Crystal & Symmetry & Method & Cohesive energy per atom [eV per atom] \\
\hline
Sr-In-Ga compound Sr$_6$In$_2$Ga & Fmmm & ML-r2SCAN meta-GGA & 2.38 \\
magnesium titanium gallium nitride (Mg$_6$Ti$_4$GaN$_4$) & R$\bar{3}$m & ML-r2SCAN meta-GGA & 4.42 \\
ZrAgIn & F-43m & ML-r2SCAN meta-GGA & 3.85 \\
Sc$_5$AsS$_4$ & Pc & ML-r2SCAN meta-GGA & 5.50 \\
GaNi4Cd & F-43m & ML-r2SCAN meta-GGA & 3.83 \\
LaPd5Zn2 & P-3m1 & ML-r2SCAN meta-GGA & 4.02 \\
BPSe$_4$ & I222 & ML-r²SCAN+rVV10 & 3.60 \\
Y-Sc-Al compound Y$_5$ScAl$_6$ & Immm & ML-r2SCAN meta-GGA & 4.28 \\
barium titanium fluoride (Ba$_3$Ti$_2$F) & Cmcm & ML-r²SCAN+rVV10 & 3.73 \\
ordered ZnBeSe$_{0.5}$S$_{1.5}$ & Pmn2$_1$ & ML-r²SCAN+rVV10 & 3.92 \\
NiAsTe & P2$_1$/c & ML-r2SCAN meta-GGA & 3.43 \\
SrCa$_{15}$SnH$_{35}$Ir$_7$ & I4mm & ML-r2SCAN meta-GGA & 3.51 \\
Lu-Ru-Ir compound Lu$_2$RuIr$_3$ & P6$_3$/mmc & ML-r2SCAN meta-GGA & 6.86 \\
Sc-Cu-Zn compound Sc$_6$Cu$_5$Zn & Cmmm & ML-r2SCAN meta-GGA & 4.03 \\
zirconium zinc tin carbide (Zr$_4$ZnSnC$_2$) & P$\bar{6}$m2 & ML-r2SCAN meta-GGA & 6.07 \\
Sr$_6$In$_3$Si$_2$Sn$_3$Ge$_6$ & Pmn2$_1$ & ML-r2SCAN meta-GGA & 3.51 \\